YHf4Rh5 in P4/mmm by ML-r2SCAN -> bare plasma frequency ωpl 4.9 eV